{"formula": "Ho3BiO6", "sg": "No. 221", "case": "(100)-oriented surface", "xc": "ML-r2SCAN", "remark": "4f levels left out", "ionization potential [eV]": 4.63}
{"formula": "ordered Ti1.25Zr1.75N4", "sg": "No. 38", "case": "(104)-oriented surface", "xc": "ML-r2SCAN", "ionization potential [eV]": 4.99}
{"formula": "Ca3Th2HfP6", "sg": "No. 12", "case": "(100)-oriented surface", "xc": "ML-r2SCAN", "ionization potential [eV]": 4.25}
{"formula": "LiFeGeTe4", "sg": "No. 82", "case": "(100)-oriented surface", "xc": "ML-r2SCAN+rVV10", "ionization potential [eV]": 5.18}
{"formula": "C9H14N4O4", "sg": "No. 4", "case": "(021)-oriented surface", "xc": "ML-r2SCAN", "ionization potential [eV]": 5.71}
{"formula": "P4Se4", "sg": "No. 121", "case": "(101)-oriented surface", "xc": "ML-r2SCAN", "ionization potential [eV]": 5.77}
{"formula": "Zn16Si8O31Se", "sg": "No. 1", "case": "(001)-oriented surface", "xc": "ML-r2SCAN", "ionization potential [eV]": 6.49}
{"formula": "KLaW2O8", "sg": "I-4", "case": "(001) surface", "xc": "ML-r2SCAN", "ionization potential [eV]": 7.33}
{"formula": "Dy3FeGaSe7", "sg": "No. 173", "case": "(10-10)-oriented surface", "xc": "ML-r2SCAN", "remark": "4f levels left out", "ionization potential [eV]": 5.07}
{"formula": "Si5Se6S4", "sg": "I-4", "case": "(112) surface", "xc": "ML-r2SCAN", "ionization potential [eV]": 5.97}
{"formula": "PtNP", "sg": "No. 198", "case": "(100)-oriented surface", "xc": "ML-r2SCAN", "ionization potential [eV]": 5.34}
{"formula": "BaGaAlSe4", "sg": "No. 23", "case": "(100)-oriented surface", "xc": "ML-r2SCAN", "ionization potential [eV]": 6.19}